These calculated values have been blurred a little, so none is exact

Q: What does approximate HSE06 give for the V_Al defect and one S atom in place of a host N atom on neighbouring sites in wurtzite AlN (remark: S_N–v_Al can rearrange into a lower defect)?
A: The transition level above valence band (0/-1) is 2.12 eV.

Q: What does approximate HSE06 give for Y substituting for Hf directly beside Ta substituting for Hf in m-HfO2?
A: The transition level above valence band (0/-1) is 4.74 eV.

Q: What does approximate HSE06 give for the nearest-neighbour configuration of a single O vacancy and a vacancy on the O sublattice in MgO in Fm-3m?
A: The +2/+1 ionization level above the VBM is 2.94 eV.

Task: estimate the approximate HSE06 result for Na on Zn's site next to S on O's site in wurtzite ZnO.
Answer: E(+3/+1) − E_VBM 1.06 eV

Task: estimate the approximate HSE06 result for As on C's site next to O on C's site in diamond (remark: As_C–O_C(0) has rearranged away from the named sites).
Answer: position of the +1/0 level above the VBM 1.55 eV

Task: estimate the approximate HSE06 result for a nearest-neighbor pair of a V_Zn vacancy and the Zn vacancy in ZnTe in F-43m (remark: v_Zn–v_Zn can rearrange into a lower defect).
Answer: transition level above valence band (-3/-4) 1.98 eV

Q: What does approximate HSE06 give for F at an interstitial site and Cl occupying one O site side by side in m-ZrO2?
A: The energy of the 0/-1 transition above the valence band top is 4.99 eV.

Task: estimate the approximate HSE06 result for N occupying one O site as a nearest neighbour of one Hf atom in place of a host Al atom in sapphire (Al2O3) (remark: Hf_Al–N_O(+4) may not be converged).
Answer: ε(+4/+2) referenced to the valence band edge 0.47 eV

Q: What does approximate HSE06 give for a Zr_Y substitution beside a Ca_Y substitution in bixbyite Y2O3?
A: The 0/-1 level, VBM-referenced is 5.9 eV.

Task: estimate the approximate HSE06 result for the nearest-neighbour pair of the Zn-on-Si substitution and Sb on the Si sublattice in silicon.
Answer: 0/-1 ionization level above the VBM -0.31 eV

Task: estimate the approximate HSE06 result for W at a site normally held by In and one F atom in an interstitial position on neighbouring sites in crystalline InGaZnO4, with Ga and Zn ordered in rows.
Answer: +2/+1 level relative to the VBM 1.85 eV